# Estimates from a network trained on simulations for real and hypothetical materials (not simulated directly)

monolayer BiOI on Ga(010) by ML-r2SCAN+rVV10 with HSE06 band edges (remark: this method failed a lab check) -> Ec − EF at the interface -0.36 eV
PtTe–1L BiOCl interface by ML-r2SCAN+rVV10 with HSE06 band edges (remark: this method failed a lab check) -> Ec − EF at the interface 0.15 eV
AuAl₂(111)–1L WSi₂N₄ interface by ML-r2SCAN+rVV10 with HSE06 band edges (remark: this method failed a lab check) -> Ec − EF at the interface 0.97 eV
monolayer PdSe2 on graphite by ML-r2SCAN+rVV10 with HSE06 band edges (remark: this method failed a lab check) -> Ec − EF at the interface 0.99 eV